{"compound": "germanium hafnium oxynitride glass (Ge₀.₇₁Hf₀.₂₉O₁.₁₉₅N₀.₅₃₇)", "method": "ML-r2SCAN with HSE06's shift", "remark": "a learned potential made the glass; this method failed a lab check", "predicted Tauc gap [eV]": 3.69}
{"compound": "amorphous Ge61Mg39 oxide", "method": "ML-r2SCAN with HSE06's shift", "remark": "a learned potential made the glass; this method failed a lab check", "predicted Tauc gap [eV]": 4.16}
{"compound": "zirconium boron phosphorus oxynitride glass (Zr₀.₈₆B₀.₁₁P₀.₀₃O₀.₆₂₁N₀.₈₉₃)", "method": "ML-r2SCAN with HSE06's shift", "remark": "a learned potential made the glass; this method failed a lab check", "predicted Tauc gap [eV]": 2.94}
{"compound": "amorphous La33Si29Cu23Sr15 oxide", "method": "ML-r2SCAN with HSE06's shift", "remark": "a learned potential made the glass; this method failed a lab check", "predicted Tauc gap [eV]": 4.50}
{"compound": "Sr₀.₅₉Si₀.₃₆Al₀.₀₅O₁.₃₉ glass", "method": "ML-r2SCAN with HSE06's shift", "remark": "a learned potential made the glass; this method failed a lab check", "predicted Tauc gap [eV]": 5.46}
{"compound": "Sn₀.₆₈Sr₀.₂₁Zn₀.₁₁O₁.₆₈ glass", "method": "ML-r2SCAN with HSE06's shift", "remark": "a learned potential made the glass; this method failed a lab check", "predicted Tauc gap [eV]": 2.61}
{"compound": "Sn₀.₇₉Ge₀.₁₂As₀.₀₉ glass", "method": "ML-r2SCAN with HSE06's shift", "remark": "a learned potential made the glass; this method failed a lab check", "predicted Tauc gap [eV]": 0.32}
{"compound": "As₀.₃₆Te₀.₃₁S₀.₁₇Zn₀.₁₆ glass", "method": "ML-r2SCAN with HSE06's shift", "remark": "a learned potential made the glass; this method failed a lab check", "predicted Tauc gap [eV]": 0.93}